* AuCr4VS8 (#51): ML-r2SCAN meta-GGA net magnetization 0.47 T